formula, space group, case, method, remark, result
Si0.4375Ge0.5625/AlP0.4375Sb0.5625 on Ge(110), -, -, ML-HSE06 with spin–orbit coupling, this method failed a lab check, hole barrier from the first layer into the second 0.2 eV
(10-10)-oriented LaNiZn surface, P-62m, -, ML-r2SCAN meta-GGA, -, work function 2.6 eV
Sr2HgO3, Cmce, -, ML-r2SCAN meta-GGA, -, estimated band gap 2.0 eV
Nb, Im-3m, dilute Ga solute, ML-r2SCAN meta-GGA, -, heat of solution from its element -0.8 eV
a-Si0.57Ta0.22Al0.21O2.005, -, -, ML-r2SCAN meta-GGA, a learned potential made the glass, formation energy -2.9 eV/atom
Ti2H10C14Br5Cl5O2, P21/c, -, ML-r2SCAN+rVV10, -, bulk modulus 12 GPa
In0.4375Ga0.5625P0.3125Sb0.6875/SiGe (Ge content 75%) heterojunction (substrate: InAs0.0625P0.9375(001)), -, -, ML-HSE06 with spin–orbit coupling, this method failed a lab check, electron barrier from the first layer into the second -0.3 eV
DyAg4S2ClO7, P-1, -, ML-HSE06 hybrid DFT, -, electronic permittivity 3.7
Yb on a 3C-SiC(110) substrate, -, -, ML-r2SCAN meta-GGA, -, interface energy 1.3 J/m²
Na6V2Cu3PtO13, P3m1, -, ML-r2SCAN+U, -, static permittivity 10
AlAs/In0.875Al0.125As0.875Sb0.125 on GaAs(001), -, -, ML-HSE06 with spin–orbit coupling, this method failed a lab check, electron barrier from the first layer into the second -0.6 eV
Fe6NiGe2, P-62m, -, ML-r2SCAN meta-GGA, -, bulk modulus 159 GPa